Q: What does ML-r2SCAN give for Be3Ga2Ge4O14 (space group P321)?
A: The largest shear thickness coupling k2 is 0.3 %.

Task: estimate the ML-r2SCAN result for In2AuSn (space group I4/mmm, tetragonal).
Answer: formation energy with spin-orbit coupling -0.06 eV/atom